A fitted model's guesses for possibly hypothetical materials.

Q: What does ML-r2SCAN give for BaAuF4 [I4/mcm, #140]?
A: The electronic part of the relative permittivity at the r²SCAN level is 2.7.

Task: estimate the ML-r2SCAN result for Ca2(Te2O5)(TeO3) [P-1, #2].
Answer: high-frequency dielectric constant 3.7

Task: estimate the ML-HSEsol result for BaLa2Se4 [I-42d, #122].
Answer: high-frequency dielectric constant 7.2

Task: estimate the ML-r2SCAN result for Ba2ZnSe3 [Pnma, #62].
Answer: electronic part of the relative permittivity at the r²SCAN level 5.6

Q: What does ML-r2SCAN give for Li2AlBSe4O16 [P-1]?
A: The high-frequency dielectric constant is 2.7.

Task: estimate the ML-r2SCAN result for ZnSb2SnC4 [I-4, #82].
Answer: electronic part of the relative permittivity at the r²SCAN level 10

Q: What does ML-r2SCAN give for Zn5Bi6Sb4Te15Se10 [P2_1/m, #11]?
A: The electronic part of the relative permittivity at the r²SCAN level is 16.

Task: estimate the ML-HSE06 result for Ra4Al6WO16 [I-4, #82].
Answer: high-frequency dielectric constant 2.8

Task: estimate the ML-HSE06 result for Cu3VO(CO3)(O2)2 [Cm, #8].
Answer: high-frequency dielectric constant 4.2

Q: What does ML-r2SCAN give for ordered In0.25Ga0.75N [Pmn2_1, #31]?
A: The electronic part of the relative permittivity at the r²SCAN level is 5.9.

Q: What does ML-HSE06 give for Cu(BF4)F2 [P2_1/c, #14]?
A: The high-frequency dielectric constant is 2.9.

Task: estimate the ML-r2SCAN result for MgIr2O4 [Fd-3m, #227].
Answer: high-frequency dielectric constant 6.2

Q: What does ML-r2SCAN give for SbPS7Cl6 [P-1, #2]?
A: The electronic part of the relative permittivity at the r²SCAN level is 3.8.

Task: estimate the ML-r2SCAN result for LaMg2TaN4 [Pmn2_1, #31].
Answer: electronic part of the relative permittivity at the r²SCAN level 5.4

Q: What does ML-HSE06 give for Rb2NaCoF6 [P4/n, #85]?
A: The high-frequency dielectric constant is 2.2.

Task: estimate the ML-HSE06 result for KNa2AlH6 [P2_1/m, #11].
Answer: high-frequency dielectric constant 2.9

Q: What does ML-r2SCANh give for Zn3Ga2O6 [R3m, #160]?
A: The high-frequency dielectric constant is 3.8.

Task: estimate the ML-r2SCAN+rVV10 and PBEsol+U result for Cd4MnTe5 [I-4].
Answer: high-frequency dielectric constant 8

Q: What does ML-r2SCAN and PBEsol+U give for EuGd2Se4 [I-42d, #122]?
A: The high-frequency dielectric constant is 10.

Task: estimate the ML-HSE06 result for BiAgSe2 [R-3m, #166].
Answer: high-frequency dielectric constant 18

Task: estimate the ML-r2SCAN result for Nb2Ir2InSb [Immm, #71].
Answer: high-frequency dielectric constant 21

Task: estimate the ML-r2SCAN result for ordered Mg0.25Zn0.25Cd0.5S [I-4m2, #119].
Answer: electronic part of the relative permittivity at the r²SCAN level 5.0

Task: estimate the ML-r2SCAN0 result for Li14Ho13F53 [P1, #1].
Answer: high-frequency dielectric constant 2.1

Task: estimate the ML-HSE06 result for ErZnAsO [P4/nmm, #129].
Answer: high-frequency dielectric constant 8

Q: What does ML-HSE06, on the structure from r2SCAN give for Sn2RuSO2F6 [P-1]?
A: The high-frequency dielectric constant (HSE06) is 3.4.

Q: What does ML-r2SCAN and r2SCAN+rVV10 give for BeCdTe2 [P-4m2, #115]?
A: The high-frequency dielectric constant is 7.4.

Task: estimate the ML-HSE06, on the structure from r2SCAN+U result for SrAc3Fe3Rh2O13 [R3m, #160].
Answer: high-frequency dielectric constant 5.8

Task: estimate the ML-HSE06 result for C10H10Cl2O3 [P21].
Answer: high-frequency dielectric constant 2.7

Task: estimate the ML-r2SCAN result for BaHfV2O8 [P-3m1, #164].
Answer: high-frequency dielectric constant 3.6

Task: estimate the ML-r2SCAN result for Al(SO4)Cl [P-3m1].
Answer: high-frequency dielectric constant 2.4

Q: What does ML-r2SCAN give for ZnP2 [I4_122, #98]?
A: The high-frequency dielectric constant is 11.

Task: estimate the ML-HSE06 result for KCu3Se2 [P-3m1, #164].
Answer: high-frequency dielectric constant 5.1